Estimates, from a fitted model

ML-estimated atomic volume Ω [Å³]
Rb2Sc4Cu4Se9, 22
HoEu2ClO4, 16.2
SC7F4, 13.1
R3c ScB6O12, 11.3
Sr3CrO5, 14.8
EuB6Fe12, 10.3
Ba0.25Sr0.75Ag6O4, 16.6
Cs3TbH6, 23